formula & space group & functional & remark & result \\
\hline
cubic C(100) covered by cubic Cu$_3$TaS$_4$(100) & - & ML-r2SCAN+rVV10 & this method failed a lab check & ideal work of separation (W$_{sep}$) 0.97 J/m^2 \\
orthorhombic YGe$_3$Mo$_{12}$C$_3$ & Imm2 & ML-r²SCAN & - & shear modulus μ 115 GPa \\
cubic InSb(110) covered by δ-Ni$_2$Si(001) & - & ML-r2SCAN+rVV10 & this method failed a lab check & ideal work of separation (W$_{sep}$) 1.84 J/m^2 \\
non-crystalline Ta$_{0.61}$Y$_{0.39}$O$_{2.11}$ & - & ML-r²SCAN & a learned potential made the glass & zero-frequency dielectric constant 19.0 \\
ErAs on diamond(001) & - & ML-r2SCAN with HSE06 band edges & this method failed a lab check; 4f levels left out & Schottky barrier Φ$_n$ 4.33 eV \\
stack of two SnBr$_2$ monolayers & - & ML-r2SCAN+rVV10 & this method failed a lab check & work of adhesion (W$_{ad}$) 0.208 J/m^2 \\
cubic Sn(NO$_3$)$_2$ & P2$_1$3 & ML-HSE06, on the structure from r2SCAN & - & high-frequency dielectric constant (HSE06) 2.69 \\
cubic MgS(100) covered by β-PbF$_2$(111) & - & ML-r2SCAN+rVV10 & this method failed a lab check & ideal work of separation (W$_{sep}$) 0.79 J/m^2 \\